Estimated by a model fitted to DFT

crystal	functional	remark	interfacial work of separation [J m-2]
NbAu2 (10-11) on CaTi2O4 (001)	ML-r2SCAN+rVV10	-	2.38
Ba3SnO (111) on Al (111)	ML-r2SCAN+rVV10	-	1.49
P-3m1 CaMg2Sb2(10-11) on P-3m1 SrMg2Sb2(10-11)	ML-r2SCAN+rVV10	-	1.1
trigonal GeO2 (10-11) on GaSb (110)	ML-r2SCAN+rVV10	-	0.94
CoSi (110) on Al (100)	ML-r2SCAN+rVV10	-	2.4
Zr5Te4 (100) on HfGe2 (010)	ML-r2SCAN+rVV10	-	1.25
P63/mmc ZrNi3(10-10) on Fm-3m Al(110)	ML-r2SCAN+rVV10	-	3.83
I4/mmm WSi2(110) on P4/nmm LaCuOSe(100)	ML-r2SCAN+rVV10	this method failed a lab check: work of separation	1.41
Cmcm FeAl6(100) on P63/mmc Ho(10-11)	ML-r2SCAN+rVV10	-	2.81
Sr (0001) on TaSi2 (0001)	ML-r2SCAN+rVV10	-	2.02
Pm-3m NbRh3(100) on P42/mnm MgF2(101)	ML-r2SCAN+rVV10	this method failed a lab check: work of separation	0.81
trigonal La2O3 (0001) on RbLuSe2 (11-20)	ML-r2SCAN+rVV10	-	0.97
V2O5 (001) on Ba2NF (0001)	ML-r2SCAN+rVV10	-	1.13
Cu (110) on BaSe3 (100)	ML-r2SCAN+rVV10	this method failed a lab check: work of separation	2.02
Ce (001) on top of MgWO4 (−111) (wolframite type)	ML-r2SCAN+rVV10	this method failed a lab check: a work of adhesion's change between two substrates	2.17
AuSn4 (110) on SrPd2 (111)	ML-r2SCAN+rVV10	-	2.12
Sc2C (0001) on LuMg (110)	ML-r2SCAN+rVV10	-	2.18
P-62m Pd2Si(10-10) on P21/m Ta2Se3(10-1)	ML-r2SCAN+rVV10	-	1.05
P63/mmc Zr2N2S(0001) on P63/mmc Na3Sb(10-10)	ML-r2SCAN+rVV10	-	0.46
Mg (10-10) on NdAlO3 (10-11)	ML-r2SCAN+rVV10	this method failed a lab check: work of separation	1.21
B13C2 (0001) on Ba2MgWO6 (111)	ML-r2SCAN+rVV10	this method failed a lab check: work of separation	3.4
Ti2AlC (0001) on MoP (10-10)	ML-r2SCAN+rVV10	-	4.7
PtGe (101) on Tl (0001)	ML-r2SCAN+rVV10	-	1.51
CaAg (010) on PbClF (001)	ML-r2SCAN+rVV10	this method failed a lab check: work of separation	1